A fitted model's guesses for possibly hypothetical materials

Sc4GeAs3 (Cmmm), (201) slab | ML-RPBE | E_ads(C) from RPBE 2.95 eV
Sc2BeSi (P2_1/m), (10-1) slab | ML-RPBE | E_ads(H) from RPBE -0.53 eV
Nb2Pd9Al (P4/mmm), (100) slab | ML-r²SCAN | E_ads(Cl) from r2SCAN -2.13 eV
LaCoPN (P4/nmm), (100) slab | ML-RPBE | E_ads(H) from RPBE -0.58 eV
Tm5ScN4 (P-3m1), (01-13) slab | ML-BEEF-vdW, on RPBE's structures | energy of adsorption Ead of oxygen at the BEEF-vdW level -3.66 eV
SrCu2 (P-3m1), (01-11) slab | ML-RPBE | E_ads(N) from RPBE 0.22 eV
La2Ni3Ga (R-3m), (10-17) slab | ML-RPBE | CO adsorption energy (RPBE) -1.91 eV
HfZrSe2 (P-6m2), (11-24) surface | ML-RPBE | CO adsorption energy (RPBE) -2.11 eV